Surrogate-model predictions for known or invented materials (not simulated directly)

cubic LiRuZnSb (No. 216)
functional: ML-r2SCAN+rVV10
predicted VBM–CBM gap: 0.0 eV

YMg7Rh5 (Imm2)
functional: ML-r2SCAN
predicted VBM–CBM gap: 0.0 eV

hexagonal Ca9Zn6Rh5N2 (No. 186)
functional: ML-r2SCAN+rVV10
predicted VBM–CBM gap: 0.0 eV

(210) cubic Ti2AlCo5Re3B14 surface (No. 215)
functional: ML-r2SCAN
electron work function: 4.7 eV

Ti4P3 on SiGe(110)
functional: ML-r2SCAN with HSE06 band edges
remark: this method failed a lab check
barrier height ΦBn: 0.6 eV

tetragonal Rb2PbP4O12 (No. 82), calculated at 300 K
functional: ML-r2SCAN
lattice thermal conductivity κl in the absence of isotopic disorder: 0.7 W m-1 K-1

Li(110) on Sc2Si2O7(110) (thortveitite structure)
functional: ML-r2SCAN+rVV10
remark: this method failed a lab check
separation work: 1.0 J/m²

amorphous Sc0.7Hf0.3O1.65 on GaAs
functional: ML-r2SCAN with hybrid band edges
remark: a learned potential made the glass; this method failed a lab check
conduction band offset (CBO, barrier for electrons): 2.0 eV

Mg6PtCu5 (R-3m)
functional: ML-r2SCAN
bulk modulus: 84 GPa

(310) tetragonal Pd3Al surface (No. 86)
functional: ML-r2SCAN
electron work function: 4.7 eV

ZrTeSe4 in bilayer form
functional: ML-r2SCAN+rVV10
remark: this method failed a lab check
work of adhesion (Wad): 0.27 J/m²

(110) orthorhombic Zn3Sn2O7 surface (No. 36), from the bulk band edges
functional: ML-r2SCAN
ionization potential (IP): 7.5 eV